Surrogate-model predictions

Compound	Functional	Work of separation [J/m²]
film of SnF$_3$(111) (Fm$\bar{3}$m) on CaO$_2$H$_2$(0001) (P$\bar{3}$m1)	surrogate r²SCAN+rVV10	0.38
P-4m2 AlInAs2(100) [zincblende (110)] on Pm-3m KMgF3(100)	surrogate r²SCAN+rVV10	0.46